ML-r²SCAN+rVV10 with HSE06 band edges gives ZrMo2(100) on top of Ag4SiO4(101) (remark: this method failed a lab check) an electron barrier of 0.40 eV.
ML-r²SCAN+rVV10 with HSE06 band edges gives HoTl(100) on top of Li2CN2(101) (remark: this method failed a lab check; 4f levels left out) an electron barrier of 0.99 eV.
ML-r²SCAN+rVV10 with HSE06 band edges gives WC(10-10) on top of BaAl2O4(0001) (remark: this method failed a lab check) an electron barrier of 2.56 eV.
ML-r²SCAN+rVV10 with HSE06 band edges gives AuZn(111) on top of MgO(100) (remark: this method failed a lab check) an electron barrier of 3.36 eV.
ML-r²SCAN+rVV10 with HSE06 band edges gives Tc(0001) on top of PtS(100) (remark: this method failed a lab check) an electron barrier of 0.82 eV.
ML-r²SCAN+rVV10 with HSE06 band edges predicts that MgPd(100) on top of Li2Se(110) (remark: this method failed a lab check) has an electron barrier of 1.46 eV.
ML-r²SCAN+rVV10 with HSE06 band edges predicts that Pt2Ge3(100) on top of PrNbO4(110) (remark: this method failed a lab check; 4f levels left out) has an electron barrier of 2.02 eV.
ML-r²SCAN+rVV10 with HSE06 band edges gives YGa2(11-20) on top of BiFeO3(11-20) (remark: this method failed a lab check) an electron barrier of 1.01 eV.
ML-r²SCAN+rVV10 with HSE06 band edges predicts that Pm-3m TmTl(111) on R-3 ZnSnF6(01-12) (remark: this method failed a lab check; 4f levels left out) has an electron barrier of 0.13 eV.
ML-r²SCAN+rVV10 with HSE06 band edges gives cubic La(111) on top of rhombohedral BaTiO3(11-20) (remark: this method failed a lab check) an electron barrier of 0.25 eV.
ML-r²SCAN+rVV10 with HSE06 band edges gives IrGe(001) on top of Mg2PN3(100) (remark: this method failed a lab check) an electron barrier of 3.18 eV.
ML-r²SCAN+rVV10 with HSE06 band edges gives Zr5Si3(10-10) on top of Bi2OS2(001) (remark: this method failed a lab check) an electron barrier of -0.32 eV.
ML-r²SCAN+rVV10 with HSE06 band edges predicts that Fddd TiGe2(010) on I-42d MgSiAs2(001) (remark: this method failed a lab check) has an electron barrier of 0.90 eV.
ML-r²SCAN+rVV10 with HSE06 band edges gives Ir2Si(010) on top of AlO2H(100), fit 2 (remark: this method failed a lab check) an electron barrier of 3.94 eV.
ML-r²SCAN+rVV10 with HSE06 band edges gives LiGa(111) on top of TeO2(101) (remark: this method failed a lab check) an electron barrier of 1.14 eV.
ML-r²SCAN+rVV10 with HSE06 band edges predicts that PrMg2(100) on top of SrNb2O6(010) (remark: this method failed a lab check; 4f levels left out) has an electron barrier of 0.19 eV.
ML-r²SCAN+rVV10 with HSE06 band edges gives B13C2(0001) on top of Sr2Si(001) (remark: this method failed a lab check) an electron barrier of 0.52 eV.
ML-r²SCAN+rVV10 with HSE06 band edges predicts that VNi3(112) on top of cubic C(111), fit 2 (remark: this method failed a lab check) has an electron barrier of 4.41 eV.
ML-r²SCAN+rVV10 with HSE06 band edges predicts that Pm-3m TiIr3(100) on Fm-3m KH(100) (remark: this method failed a lab check) has an electron barrier of 0.46 eV.
ML-r²SCAN+rVV10 with HSE06 band edges predicts that Fe(100) on top of K2MgH4(001) (remark: this method failed a lab check) has an electron barrier of 0.89 eV.
ML-r²SCAN+rVV10 with HSE06 band edges gives ScPt3(100) on top of ScAlN2(110) [wurtzite (10-10)] (remark: this method failed a lab check) an electron barrier of 2.27 eV.
ML-r²SCAN+rVV10 with HSE06 band edges gives Cu3Ge(100) on top of SrS(100) (remark: this method failed a lab check) an electron barrier of 1.33 eV.
ML-r²SCAN+rVV10 with HSE06 band edges gives WP2(111) on top of CaWO4(112) (remark: this method failed a lab check) an electron barrier of 1.34 eV.
ML-r²SCAN+rVV10 with HSE06 band edges predicts that Bi4Se3(0001) on top of BaSnO3(110) (remark: this method failed a lab check) has an electron barrier of -0.22 eV.